Within ML-r2SCAN+U shifted to the HSE06 gap, Hf2SiO6 in P42/mnm, tetragonal is found to have an efficiency of an ideal solar cell 0.5 μm thick by direct absorption of 0.0 %.